Surrogate-model predictions

Calculations on C on As's site next to Fe on Ga's site in zinc-blende GaAs (F-43m) with estimated HSE06 hybrid DFT yield a binding energy of the complex (energy cost of separating the pair) for (C_As-Fe_Ga)′ from C_As′ + Fe_Ga^× of 0.01 eV.

Calculations on N on a lattice site complexed with Na on a lattice site (NC–NaC) in cubic diamond (carbon) with ML-estimated HSE06 hybrid DFT yield a binding energy of the complex (energy cost of separating the pair) for neutral pair from neutral constituents of 5.9 eV.

Calculations on a vacancy of Si next to interstitial K in 4H-SiC (P63mc) with surrogate HSE06 hybrid DFT yield a binding energy of the complex (energy cost of separating the pair) for (V_Si-K_i)^• from V_Si^× + K_i^• of 1.06 eV.

Calculations on S on O's site next to Si on Ge's site in alpha-quartz GeO2 (P3121) with ML-HSE06 hybrid DFT yield a binding energy of the complex (energy cost of separating the pair) for Fermi level at the host's own trapped hole's level of -0.08 eV.

With ML-HSE06 hybrid DFT, we obtain for In substituting for Mg complexed with Na substituting for Mg (InMg–NaMg) in magnesium oxide (MgO) (Fm-3m) a binding energy of the complex (energy cost of separating the pair) for (In_Mg-Na_Mg)^× from In_Mg^• + Na_Mg′ of 0.38 eV.

Calculations on Be on Ga's site next to Ta on Ga's site in β-Ga2O3 (C2/m) with estimated HSE06 hybrid DFT yield a binding energy of the complex (energy cost of separating the pair) for neutral pair from neutral constituents of 3.24 eV.

Calculations on Ge substituting for Cu complexed with an O vacancy (GeCu–VO) in cuprous oxide (Cu2O) (Pn-3m) with ML-predicted HSE06 hybrid DFT yield a binding energy of the complex (energy cost of separating the pair) for (Ge_Cu-V_O)^× from Ge_Cu^× + V_O^× of 0.41 eV.

Calculations on F substituting for As complexed with the H interstitial (F_As–H_i) in CuAu-I ordered In0.5Ga0.5As (P-4m2) (chemically ordered alloy) with ML-predicted HSE06 hybrid DFT yield a binding energy of the complex (energy cost of separating the pair) for EF = Ev + Eg/2 of 0.72 eV.